Estimated by a model fitted to DFT

When CoGa3 (001) [P4_2/mnm] deposited on ScGe (010) [Cmcm] is calculated with ML-r2SCAN+rVV10, the W_sep is 2.3 J m-2.

We ran ML-r2SCAN+rVV10 on MoO2 (001) [P4_2/mnm] deposited on SiO2 (001) [I-42d] (remark: this method failed a lab check: work of separation) and found that its W_sep is 3.5 J m-2.

When a film of CuZn (110) on LaPO4 (010) is calculated with ML-r2SCAN+rVV10 (remark: this method failed a lab check: a work of adhesion's change between two substrates), the W_sep is 0.5 J m-2.

When P63/mmc AuSn(10-10) on C2/m Ni3Sn4(100) is calculated with ML-r2SCAN+rVV10, the W_sep is 2 J m-2.